Surrogate-model predictions

## 4H-CSi, substitutional S on the C site complexed with substitutional H on the Si site
surrogate HSE06 results
pairing energy (neutral defects, energy cost of separating the pair): 7.2 eV

## monoclinic HfO2, C at an interstitial site complexed with substitutional In on the Hf site
estimated HSE06 results
pairing energy (In_Hf′ + C_i^× → (In_Hf-C_i)′, energy cost of separating the pair): 0.33 eV

## anatase O2Ti [I41/amd], vanadium at an interstitial site complexed with substitutional In on the Ti site
ML-HSE06 results
pairing energy (In_Ti′ + vanadium_i^•• → (In_Ti-vanadium_i)^•, energy cost of separating the pair): 0.35 eV

## cubic SeZn, substitutional Sn on the Zn site complexed with substitutional N on the Se site
estimated HSE06 results
pairing energy (neutral defects, energy cost of separating the pair): 2.37 eV

## zinc-blende InP [F-43m], Hf on In's site next to Re on In's site
ML-predicted HSE06 results
pairing energy (Hf_In^• + Re_In^× → (Hf_In-Re_In)^•, energy cost of separating the pair): 0.09 eV

## h-BN, substitutional P on the N site complexed with antisite N on the B sublattice
ML-estimated HSE06 results
pairing energy (neutral defects, energy cost of separating the pair): 2.86 eV

## baddeleyite (O2Zr), O self-interstitial complexed with Li at an interstitial site
surrogate HSE06 results
pairing energy (Li_i^• + O_i^× → (Li_i-O_i)^•, energy cost of separating the pair): 0.2 eV

## Cu2O [Pn-3m], interstitial Fe next to interstitial K
ML-predicted HSE06 results
pairing energy (Fe_i^• + K_i^• → (Fe_i-K_i)^••, energy cost of separating the pair): -0.4 eV

## rhombohedral AlLaO3 [R-3c], substitutional Sc on the La site complexed with substitutional Ge on the La site
ML-predicted HSE06 results
pairing energy (Ge_La′′′ + Sc_La^× → (Ge_La-Sc_La)′′′, energy cost of separating the pair): 0.19 eV

## c-In2O3, substitutional Sn on the In site complexed with substitutional S on the O site
estimated HSE06 results
pairing energy (S_O^× + Sn_In^• → (S_O-Sn_In)^•, energy cost of separating the pair): -0.02 eV

## wurtzite ZnO [P63mc], Ga on Zn's site next to interstitial vanadium (V, which isn't a vacancy)
ML-HSE06 results
pairing energy (Ga_Zn^• + vanadium_i^•• → (Ga_Zn-vanadium_i)^•••, energy cost of separating the pair): -1.06 eV

## rutile GeO2 [P42/mnm], Al on Ge's site next to interstitial Mn
ML-estimated HSE06 results
pairing energy (Al_Ge′ + Mn_i^• → (Al_Ge-Mn_i)^×, energy cost of separating the pair): 0.69 eV